Estimates, from a fitted model

ML-estimated band gap energy [eV]
NaBr₀.₀₅Cl₀.₉₅ 8.12
Al₂GeTe₃ 1.34
Cd₃AsH₃ 1.65
K₆Ta₂.₆Nb₁.₄S₂₂ 1.93
Sn2SbS1.83Se0.17I3 1.59
In₀.₆Fe₀.₄I₃O₉ (space group R3̄) 2.55
ErLu₆Ag₃Te₉Se₃ 1.08
Mn₀.₈₅V₀.₁₅Cr₂O₆ 0.87